{"compound": "trigonal KPrMgCdS4", "space_group": "P3m1, No. 156", "method": "ML-r2SCAN", "high-frequency dielectric constant ε_∞ (r2SCAN)": 4.67}
{"compound": "orthorhombic ordered Ga0.375Al0.625", "space_group": "Cmmm, No. 65", "method": "ML-r2SCAN", "ω_p [eV]": 9.91}
{"compound": "tetragonal yttrium rhodium platinum germanide Y2RhPt4Ge3", "space_group": "P-4m2, No. 115", "method": "ML-r2SCAN", "ω_p [eV]": 3.48}
{"compound": "WMoS4", "space_group": "Amm2", "system": "F on S's site", "method": "ML-r2SCAN+rVV10 with HSE06 band edges", "remark": "further charges may be stable", "transition level ε(+/0) measured from the VBM [eV]": 0.66}
{"compound": "45.7HfO2·40ZnO·14.3In2O3 glass", "method": "ML-r2SCAN+rVV10", "remark": "a learned potential made the glass", "formation energy E_f [eV atom⁻¹]": -2.61}
{"compound": "a-Al2O3 covered by crystalline MoTiC2, with 2 O/nm² at the interface", "method": "ML-r2SCAN", "remark": "a learned potential made the glass", "unrelaxed work of adhesion [J m-2]": 2.24}
{"compound": "trigonal ZrSe2(0001)/monoclinic Al2O3(100)", "method": "ML-r2SCAN+rVV10", "remark": "this method failed a lab check", "work of separation per unit area [J m-2]": 0.31}
{"compound": "monoclinic LuZrO3F", "space_group": "Pc, No. 7", "method": "ML-HSE06", "predicted bandgap energy [eV]": 5.99}
{"compound": "monoclinic magnesium nitride Mg3N", "space_group": "P2/m, No. 10", "method": "ML-r2SCAN, quasi-harmonic to first order", "α_V/3 at room temperature (r2SCAN) [ppm/°C]": 15.2}
{"compound": "Pd2O", "space_group": "P-31m", "method": "ML-r2SCAN", "intrinsic resistivity at 300 K [μΩ cm]": 46.0}
{"compound": "glassy Co78Ni22 (density 2.316 g/cm³)", "method": "ML-r2SCAN+rVV10", "remark": "a learned potential made the glass", "Young's modulus (Y) [GPa]": 177}
{"compound": "amorphous Co54B14Fe17Zr15", "method": "ML-r2SCAN", "remark": "a learned potential made the glass", "formation energy E_f [eV atom⁻¹]": -0.07}
{"compound": "AgMg(110) on CaZrO3(001)", "method": "ML-r2SCAN+rVV10", "remark": "this method failed a lab check", "interface separation energy [J m-2]": 1.15}
{"compound": "Sr2ZnO3", "space_group": "Immm", "system": "(001) surface, from the bulk band edges", "method": "ML-r2SCAN", "VBM depth below vacuum [eV]": 3.13}
{"compound": "28.1Y2O3·23.7La2O3·23.7Ta2O5·24.6SiO2 glass", "method": "ML-r2SCAN with HSE06's shift", "remark": "a learned potential made the glass; this method failed a lab check", "predicted band gap energy by the Tauc method [eV]": 5.22}
{"compound": "orthorhombic Sc5Al3 intermetallic", "space_group": "Cmmm, No. 65", "system": "Al–Sc antisite pair, charge: 0", "method": "ML-r2SCAN", "E_f (close antisite pair) [eV]": 1.06}
{"compound": "Ag12Ge10Sb33Te45 glass", "method": "ML-r2SCAN+rVV10", "remark": "a learned potential made the glass", "dens. [g/cm³]": 6.20}
{"compound": "86MgO·14GeO2 glass", "method": "ML-r2SCAN+rVV10", "remark": "a learned potential made the glass", "Young's modulus (Y) [GPa]": 120}
{"compound": "rhombohedral Gd3Nb3B2As4", "space_group": "R3m, No. 160", "system": "(02-21) surface", "method": "ML-r2SCAN", "E_surf [J m-2]": 1.54}
{"compound": "monoclinic V(NH3)3F3", "space_group": "P21/c, No. 14", "method": "ML-r2SCAN+U", "G-modulus [GPa]": 13.2}
{"compound": "rhombohedral cesium lithium neptunium fluoride Cs2LiNpF6", "space_group": "R-3m, No. 166", "method": "ML-r2SCAN+U", "enthalpy of formation [eV atom⁻¹]": -3.48}
{"compound": "orthorhombic Cs2TlCuRh2F12", "space_group": "Fdd2, No. 43", "method": "ML-r2SCAN", "G-modulus [GPa]": 14.8}
{"compound": "La2OTe", "space_group": "P4/nmm", "method": "ML-r2SCAN+rVV10", "G-modulus [GPa]": 26.7}
{"compound": "Pm-3n Nb3Ge(100) on F-43m SiC(110)", "method": "ML-r2SCAN+rVV10 with HSE06 band edges", "remark": "this method failed a lab check", "φ_Bn [eV]": 0.55}
{"compound": "orthorhombic chromium manganese silicide CrMnSi4", "space_group": "Cmmm, No. 65", "system": "(201) surface", "method": "ML-r2SCAN", "electron work function [eV]": 4.63}
{"compound": "monoclinic ordered Hf0.5Ti0.5O2", "space_group": "P21/c, No. 14", "method": "ML-r2SCAN", "ion-clamped dielectric constant": 5.52}
{"compound": "tetragonal LuVO4(100) covered by tetragonal CuGaSe2(110)", "method": "ML-r2SCAN+rVV10 with HSE06 band edges", "barrier height for holes going from the film to the substrate [eV]": 3.51}
{"compound": "orthorhombic lanthanum scandium oxide LaScO3", "space_group": "Pnma, No. 62", "system": "La vacancy hopping, ion charge: 3, path: the easiest", "method": "ML-r2SCAN on a learned potential's paths", "migration barrier [eV]": 3.49}
{"compound": "hexagonal Sn5Hf3 intermetallic", "space_group": "P63/mcm, No. 193", "system": "(10-10) surface", "method": "ML-r2SCAN+rVV10", "E_surf [J m-2]": 1.07}
{"compound": "tetragonal La20Al3SbTe12Se4", "space_group": "P4/nmm, No. 129", "method": "ML-r2SCAN", "intrinsic resistivity at 300 K [μΩ cm]": 42.7}
{"compound": "monoclinic ordered AgGaTe1.5S0.5", "space_group": "C2, No. 5", "system": "Si-for-Ga substitution", "method": "ML-DD-RSH-CAM", "remark": "further charges may be stable", "transition level ε(+/0) measured from the VBM [eV]": 1.62}
{"compound": "Ba2VReO6", "space_group": "I4/mmm", "method": "ML-r2SCAN+U", "ω_p [eV]": 1.83}